Estimates, from a fitted model

Columns: ML-estimated band gap [eV]; ML-estimated enthalpy of formation from the elements [eV per atom]; ML-estimated bulk modulus K [GPa]; ML-estimated Debye temperature Θ_D [K]
HgCd0.8Co0.2Te2: 0.65 -0.29 38.0 138
Na1.2Y0.2Nb0.8Cl6: 2.9 -1.7 12.1 181
AgHfSbSe3: 0.9 -0.78 45.0 178
FeSnInO4: 1.8 -1.7 137 386
ordered K1.5Na0.5TeO4: 3.8 -1.7 46.2 324
OsFS: 1.3 -0.9 122 293
Sr0.06Ca0.94P: 1.2 -1.2 56 392
P-62m K3Nb3Ge1.98Si0.02O13: 3.7 -2.5 100 439
GeMoSe4: 1.0 -0.50 39.8 223
Dy4Si0.1Ti0.9Se4O4: 0.33 -2.9 86 276
SnCaK2Se4: 2.4 -1.3 21.4 183
N1.92Ir0.08: 4.7 0.35 6.2 143
Lu0.21Er0.79VO4: 3.7 -3.2 139 416
Fe0.2Co0.8Sb3: 0.14 -0.12 94 297
Sc0.95Fe0.05CuO2: 3.6 -2.6 150 449
R3m K3La6ClO10: 4.8 -3.2 73 315
W0.92Sn0.08Se2: 1.5 -0.57 48.9 221
SiCr2Se4: 1.2 -0.64 41.8 243
Ama2 Na3GdSi3O9: 6.2 -3.0 74 470
FeTb2RbS4: 1.5 -1.8 55 252
LiLu7Se11: 2.1 -2.0 62 216
CuBiTe2: 0.29 -0.20 40.0 159
Hf0.96Fe0.04S2: 1.9 -1.7 39.5 231
Zn6TbRb4AsO12: 3.4 -2.0 75 326
SrHf0.2Ti0.8O3: 3.3 -3.5 164 497
CsMg0.3W1.7O6: 3.5 -2.3 69 284
Nd2WO10Te2: 3.6 -2.4 87 316
CdK2I4: 3.6 -1.3 11.1 109
Zn3Sb1.13P0.87: 0.47 -0.21 59 242
In0.2Ga0.48As0.8P0.52: 1.0 -0.27 59 295
Re0.8Hf0.2STe: 0.64 -0.55 59 213
HgLiPS4: 2.9 -0.62 32.9 222